# Properties predicted by machine learning (not simulated directly)

ML-r²SCAN with HSE06 band edges gives the point defect V_Ta in O4PrTa [Pbam, #55] (remark: further charges may be stable; 4f levels left out) a (0/-1) CTL above the VBM of 1.66 eV.